compound & symmetry & functional & E$_{f}$ [eV/atom] \\
\hline
monoclinic La$_{6}$CP$_{2}$ & P2$_{1}$/c & ML-r²SCAN+rVV10 & -0.86 \\